# Approximate values from a learned model

With ML-r2SCAN, we obtain for Ti10Mn8Cr2FeIr6 (space group P-4m2) an interband ε2 (1 eV) of 31.9. Calculations on SrORh5Sb2 (space group P4/mmm) with ML-r2SCAN yield a mean sound speed of 2.76 km/s. With ML-r2SCAN, we obtain for Cd2SiS2O3 (space group P21) a mean sound speed of 2.49 km/s. With ML-r2SCAN, we obtain for MgLi8In2 (space group C2/m) a reflectance (650 nm) of 66.1 %. Calculations on magnesium azide (space group P21/m) with ML-r2SCAN yield a vibrational free energy (1000 K) of -139 meV/atom. Calculations on Ba2Pd3Zn (space group Pmm2) with ML-r2SCAN yield a Young's modulus of 49.0 GPa. Calculations on La2CoNi (space group Amm2) with ML-r2SCAN yield a highest plasma frequency of 2.96 eV. With ML-r2SCAN + SOC, we obtain for Sr2Al2SiO7 (space group P21) a r2SCAN gap with the coupling of 4.94 eV.